Properties predicted by machine learning for materials that may not exist (not first-principles results):

compound, symmetry, case, theory, remark, donor level (+1/0) below Ec [eV]
CaCuSe₂TeY, Cmcm, La_Ca defect, ML-hybrid DFT (HSE06), further charges may be stable, 0.04
CuGaSe₃Zn, Cm, Fe_Zn defect, ML-r2SCAN with HSE06 band edges, further charges may be stable, 1.14